Estimated by a model fitted to DFT

rhombohedral perovskite AlLaO3, lutetium-vacancy pair (Lu_Al–V_La) by ML-predicted HSE06 → pairing energy (positive means attraction) for neutral defects 1 eV
zinc-blende SiGe (F-43m), Al on Ge's site next to interstitial Be, an ordered alloy by ML-estimated HSE06 → pairing energy (positive means attraction) for (Al_Ge-Be_i)⁺¹ from Al_Ge⁻¹ + Be_i⁺² 0.97 eV
Si (Fd-3m), Mn migration by the interstitial mechanism, diamond-cubic, charge +2 by ML-estimated r2SCAN → migration barrier 0.85 eV
baddeleyite-type HfO2, copper-oxygen pair (Cu_Hf–O_i) by ML-HSE06 → pairing energy (positive means attraction) for (Cu_Hf-O_i)⁻⁴ from Cu_Hf⁻² + O_i⁻² -0.13 eV
diamond-cubic C, chromium hopping between interstitial positions, q=+1 by surrogate r2SCAN → migration barrier 1.96 eV
3C-SiC, nitrogen hopping between interstitial positions, q=+3 by ML-r2SCAN → migration barrier 2.47 eV
ZrSiO4 (I4_1/amd), bromine-phosphorus pair (Br_O–P_Zr) by ML-predicted HSE06 → pairing energy (positive means attraction) for p-type limit, E_F = E_v 0.2 eV
Al2O3 (C2/m), Te migration by the interstitial mechanism, θ-phase, charge +2 by ML-r2SCAN → migration barrier 0.99 eV
ordered Hf0.5Zr0.5O2 (Pc), cadmium-iron pair (Cd_Zr–Fe_Zr), ordered alloy structure by ML-estimated HSE06 (remark: shallow levels aren't counted) → (−3/−4) thermodynamic transition level above the valence band edge 3.57 eV
GaP, iodine-fluorine pair (I_P–F_i) by ML-predicted HSE06 → pairing energy (positive means attraction) for (I_P-F_i)⁻¹ from I_P⁰ + F_i⁻¹ 0.45 eV
zircon-type HfSiO4, lanthanum-selenium pair (La_Hf–Se_O) by surrogate HSE06 (remark: shallow levels aren't counted) → (+1/0) thermodynamic transition level above the valence band edge 1.82 eV
bromellite (BeO), lanthanum-fluorine pair (La_Be–F_i) by ML-estimated HSE06 (remark: shallow levels aren't counted) → (+2/+1) thermodynamic transition level above the valence band edge 0.66 eV